Rough figures, taken from calculations and perturbed at random

approximate HSE06 predicts that substitutional Mg on the Zn sublattice paired with an O atom at an interstitial site in InGaZnO4 [P2/m] (an ordered alloy) has an energy released by the reaction Mg_Zn(0) + O_i(0) → Mg_Zn–O_i(0) of -0.25 eV.
approximate HSE06 predicts that the B_C-V_Si complex in 4H-SiC (remark: B_C–v_Si(-1) can rearrange into a lower defect; B_C–v_Si can rearrange into a lower defect; v_Si can rearrange into a lower defect) has an association energy for B_C(-1) + v_Si(0) → B_C–v_Si(-1) of 1.06 eV.
approximate HSE06 predicts that B on Si's site next to interstitial H in hafnon, HfSiO4 has a binding energy (positive if they attract) (Fermi level at the conduction band's bottom) of -0.61 eV.
approximate HSE06 gives substitutional Y on the Sn site adjacent to one K atom in place of a host Sn atom in tetragonal SnO a E_B (neutral) of 0.68 eV.
approximate HSE06 gives a nearest-neighbor pair of an extra, interstitial nitrogen atom and sulfur in place of one nitrogen atom in wurtzite AlN (remark: the host may rearrange around S_N–N_i(+2)) a complex binding energy, S_N(+1) + N_i(+1) → S_N–N_i(+2) of -1.46 eV.
approximate HSE06 gives Zn occupying one Ga site as a nearest neighbour of N occupying one P site in cubic GaP a Fermi-level-dependent binding energy at mid-gap of 0.02 eV.
approximate HSE06 predicts that the Y_Ca-Y_Ca complex in fluorite CaF2 (remark: the host may rearrange around Y_Ca–Y_Ca(-2); the host may rearrange around Y_Ca(-1)) has a binding energy (positive if they attract) (Y_Ca(-1) + Y_Ca(-1) → Y_Ca–Y_Ca(-2)) of 0.92 eV.
approximate HSE06 gives a complex of a Hf atom occupying a Ge site and an Y atom occupying a Ge site in quartz-type GeO2 (remark: Hf_Ge–Y_Ge(-1) is lower with its parts further apart; Y_Ge can rearrange into a lower defect) a binding energy (Fermi level at mid-gap) of -0.22 eV.
approximate HSE06 predicts that substitutional S on the As sublattice beside Be substituting for Ga in In0.5Ga0.5As, with In and Ga in alternate (001) planes (the real alloy is mostly random) has a binding energy (positive if they attract) (Be_Ga(-1) + S_As(+1) → Be_Ga–S_As(0)) of 0.53 eV.
approximate HSE06 predicts that Sr occupying one Hf site in the first coordination shell of Zr substituting for Hf in m-HfO2 (remark: the host may rearrange around Sr_Hf(0)) has an energy released by the reaction Sr_Hf(0) + Zr_Hf(0) → Sr_Hf–Zr_Hf(0) of -0.82 eV.
approximate HSE06 predicts that As on the C site paired with Be replacing a C atom in diamond has an energy released by the reaction As_C(+1) + Be_C(-1) → As_C–Be_C(0) of 2.17 eV.
approximate HSE06 gives C in place of one Ge atom paired with substitutional Sn on the Ge sublattice in germanium a binding energy (positive if they attract) (between neutral defects) of 0.21 eV.
approximate HSE06 gives interstitial H next to the In-on-Zn substitution in wurtzite ZnO a binding energy (positive if they attract) (In_Zn(+1) + H_i(+1) + 2 e⁻ → In_Zn–H_i(0)) of -0.2 eV.
approximate HSE06 gives a complex of an interstitial H atom and Si on the N sublattice at nearest-neighbour separation in β-Si3N4 a neutral-state association energy of 3.04 eV.
approximate HSE06 predicts that the nearest-neighbour pair of the N_P substitutional defect and the In monovacancy in zinc-blende InP (remark: N_P–v_In can rearrange into a lower defect; v_In can rearrange into a lower defect) has an energy gain upon N_P(0) + v_In(-2) → N_P–v_In(-2) of 0.09 eV.
approximate HSE06 gives a complex of Ga occupying one Si site and a single C atom replacing Si at nearest-neighbour separation in zinc-blende SiGe [F-43m] (an ordered alloy) (remark: C_Si–Ga_Si(-1) can rearrange into a lower defect; C_Si(0) can rearrange into a lower defect) a binding energy (positive if they attract) (between neutral defects) of 0.15 eV.